Machine-learning estimates for possibly hypothetical materials:

face-centered cubic Ag(110) on cubic ScNiSb(110) by ML-r2SCAN+rVV10 with HSE06 band edges (remark: this method failed a lab check) -> electron Schottky barrier 0.36 eV
Pnma PdSi(011) on Pm-3m ScF3(100), fit 2 by ML-r2SCAN+rVV10 with HSE06 band edges (remark: this method failed a lab check) -> electron Schottky barrier 1.76 eV
cubic CoAl(100) on monoclinic ZrO2(11-1) by ML-r2SCAN+rVV10 with HSE06 band edges (remark: this method failed a lab check) -> electron Schottky barrier 1.35 eV
hexagonal NiSb(10-10) on tetragonal FeGa3(001) by ML-r2SCAN+rVV10 with HSE06 band edges (remark: this method failed a lab check) -> electron Schottky barrier 0.48 eV
body-centered cubic V(100) on trigonal Te(10-10) by ML-r2SCAN+rVV10 with HSE06 band edges (remark: this method failed a lab check) -> electron Schottky barrier 0.35 eV
tetragonal Ti5Te4(110) on rock-salt PbPo(111) by ML-r2SCAN+rVV10 with HSE06 band edges (remark: this method failed a lab check) -> electron Schottky barrier -0.28 eV
orthorhombic WP2(010) on cubic Si(100), lattice match 4 by ML-r2SCAN+rVV10 with HSE06 band edges (remark: this method failed a lab check) -> electron Schottky barrier 0.57 eV
cubic NbO(110) on cubic ThO2(111) by ML-r2SCAN+rVV10 with HSE06 band edges (remark: this method failed a lab check) -> electron Schottky barrier 1.43 eV
Fm-3m ScSb(100) on R-3m B6O(01-12) by ML-r2SCAN+rVV10 with HSE06 band edges (remark: this method failed a lab check) -> electron Schottky barrier 1.13 eV
rhombohedral PdCoO2(01-15) on vacancy-ordered double perovskite Cs2ZrCl6(111) by ML-r2SCAN+rVV10 with HSE06 band edges (remark: this method failed a lab check) -> electron Schottky barrier 0.83 eV
Fd-3m LaMg2(100) on C2/m SrBi2O4(100) by ML-r2SCAN+rVV10 with HSE06 band edges (remark: this method failed a lab check) -> electron Schottky barrier 0.30 eV
Fm-3m NbN(100) on Pm-3m SrZrO3(100) by ML-r2SCAN+rVV10 with HSE06 band edges (remark: this method failed a lab check) -> electron Schottky barrier 0.83 eV
hexagonal V2AlC(0001) on rhombohedral NaYS2(10-14), lattice match 4 by ML-r2SCAN+rVV10 with HSE06 band edges (remark: this method failed a lab check) -> electron Schottky barrier 0.25 eV
face-centered cubic Pt(100) on orthorhombic P(010) by ML-r2SCAN+rVV10 with HSE06 band edges (remark: this method failed a lab check) -> electron Schottky barrier 0.26 eV
inverse perovskite Ti3InN(100) on tetragonal MgF2(100) by ML-r2SCAN+rVV10 with HSE06 band edges (remark: this method failed a lab check) -> electron Schottky barrier 2.06 eV
Pm-3m Sc3InN(100) on P63/mmc TlInS2(0001) by ML-r2SCAN+rVV10 with HSE06 band edges (remark: this method failed a lab check) -> electron Schottky barrier -0.24 eV
cubic Ba3SnO(111) on orthorhombic AlInN2(010) [wurtzite (10-10)] by ML-r2SCAN+rVV10 with HSE06 band edges (remark: this method failed a lab check) -> electron Schottky barrier 0.80 eV
P63/mmc Ti(10-10) on F-43m CdSe(100) by ML-r2SCAN+rVV10 with HSE06 band edges (remark: this method failed a lab check) -> electron Schottky barrier 0.08 eV
hexagonal WN(0001) on cubic RuSi(100) by ML-r2SCAN+rVV10 with HSE06 band edges (remark: this method failed a lab check) -> electron Schottky barrier 0.35 eV
bct In(001) on cuprite Cu2O(110) by ML-r2SCAN+rVV10 with HSE06 band edges (remark: this method failed a lab check) -> electron Schottky barrier 0.81 eV
Pm-3m MgPd(110) on Pm-3m RbCaF3(100) by ML-r2SCAN+rVV10 with HSE06 band edges (remark: this method failed a lab check) -> electron Schottky barrier 2.06 eV
hexagonal Ti2InN(10-10) on skutterudite IrAs3(100) by ML-r2SCAN+rVV10 with HSE06 band edges (remark: this method failed a lab check) -> electron Schottky barrier 1.08 eV
tetragonal CuAu(101) on cubic BeS(100), lattice match 2 by ML-r2SCAN+rVV10 with HSE06 band edges (remark: this method failed a lab check) -> electron Schottky barrier 2.16 eV
P63/mcm Zr5Al3C(0001) on Cmc21 Si2N2O(010), fit 3 by ML-r2SCAN+rVV10 with HSE06 band edges (remark: this method failed a lab check) -> electron Schottky barrier 3.48 eV
fcc Cu(111) on rhombohedral InBO3(10-11) by ML-r2SCAN+rVV10 with HSE06 band edges (remark: this method failed a lab check) -> electron Schottky barrier 1.48 eV
α-W(110) on sulvanite-type Cu3TaTe4(110) by ML-r2SCAN+rVV10 with HSE06 band edges (remark: this method failed a lab check) -> electron Schottky barrier 0.71 eV
cubic ZrN(100) on rhombohedral Y6WO12(01-12) by ML-r2SCAN+rVV10 with HSE06 band edges (remark: this method failed a lab check) -> electron Schottky barrier 0.40 eV
Fm-3m LaBi(100) on Cmc21 SrBi2Ta2O9(100) by ML-r2SCAN+rVV10 with HSE06 band edges (remark: this method failed a lab check) -> electron Schottky barrier 0.53 eV
Pm-3m LaPd3(100) on Fm-3m Na2S(110), fit 3 by ML-r2SCAN+rVV10 with HSE06 band edges (remark: this method failed a lab check) -> electron Schottky barrier 0.88 eV
cubic LaPd3(110) on orthorhombic Sr2In2O5(100), lattice match 2 by ML-r2SCAN+rVV10 with HSE06 band edges (remark: this method failed a lab check) -> electron Schottky barrier 0.59 eV
cubic YPd3(100) on rhombohedral CaPtF6(11-20), lattice match 2 by ML-r2SCAN+rVV10 with HSE06 band edges (remark: this method failed a lab check) -> electron Schottky barrier 0.93 eV
face-centered cubic Au(110) on cubic VFeSb(100) by ML-r2SCAN+rVV10 with HSE06 band edges (remark: this method failed a lab check) -> electron Schottky barrier 0.65 eV